At the ML model of a dielectric-dependent hybrid+SOC level, the junction between β-(In0.125Ga0.875)2O3 and β-(Al0.375Ga0.625)2O3, (001) orientation, at the in-plane lattice constant of β-Al0.5In0.5GaO3 (remark: this method failed a lab check) shows a hole barrier from the first layer into the second of 0.00 eV.
At the ML model of a dielectric-dependent hybrid+SOC level, the junction between β-AlGaO3 and β-Al0.75In0.5Ga0.75O3, (001) orientation, at the in-plane lattice constant of β-Lu2O3 (remark: this method failed a lab check) shows a hole barrier from the first layer into the second of -0.09 eV.
According to an ML model of a dielectric-dependent hybrid+SOC, the junction between BaHf0.5Ge0.5O3 and SrTiO3, (001) orientation, at the in-plane lattice constant of Ca0.5Pb0.5Sn0.5Ti0.5O3 (remark: this method failed a lab check) has a hole barrier from the first layer into the second of -0.55 eV.
At the ML model of a dielectric-dependent hybrid+SOC level, Y0.5Bi0.5ScO3/Ba0.5Ca0.5Zr0.25Hf0.75O3 on Ba0.5Sr0.5Sn0.5Ge0.5O3(001) (remark: this method failed a lab check) shows a hole barrier from the first layer into the second of 1.47 eV.
At the ML model of a dielectric-dependent hybrid+SOC level, the junction between La0.5Bi0.5ScO3 and BaSnO3, (001) orientation, at the in-plane lattice constant of SrSnO3 (remark: this method failed a lab check) shows a hole barrier from the first layer into the second of 1.46 eV.
According to an ML model of a dielectric-dependent hybrid+SOC, the junction between Ba0.5Sr0.5TiO3 and BaSnO3, (001) orientation, at the in-plane lattice constant of YInO3 (remark: this method failed a lab check) has a hole barrier from the first layer into the second of 0.87 eV.
At the ML model of a dielectric-dependent hybrid+SOC level, the junction between β-(Al0.375Ga0.625)2O3 and β-Al0.5In0.25Ga1.25O3, (010) orientation, at the in-plane lattice constant of β-Al0.5Ga1.5O3 (remark: this method failed a lab check) shows a hole barrier from the first layer into the second of -0.10 eV.
At the ML model of a dielectric-dependent hybrid+SOC level, CaZrO3/SrHf0.25Ti0.75O3 on AgTaO3(001) (remark: this method failed a lab check) shows a hole barrier from the first layer into the second of -0.44 eV.
At the ML model of a dielectric-dependent hybrid+SOC level, PbSnO3/BaHf0.25Ge0.75O3 on SrTiO3(001) (remark: this method failed a lab check) shows a hole barrier from the first layer into the second of 0.68 eV.
According to an ML model of a dielectric-dependent hybrid+SOC, the junction between NaTaO3 and KNbO3, (001) orientation, at the in-plane lattice constant of AgTaO3 (remark: this method failed a lab check) has a hole barrier from the first layer into the second of -0.26 eV.
According to an ML model of a dielectric-dependent hybrid+SOC, LaYO3/NaTa0.25Nb0.75O3 on KTaO3(001) (remark: this method failed a lab check) has a hole barrier from the first layer into the second of -0.15 eV.
At the ML model of a dielectric-dependent hybrid+SOC level, the junction between K0.5Na0.5TaO3 and Ba0.5Sr0.5Zr0.25Hf0.75O3, (001) orientation, at the in-plane lattice constant of Ba0.5Sr0.5Hf0.25Sn0.75O3 (remark: this method failed a lab check) shows a hole barrier from the first layer into the second of 0.42 eV.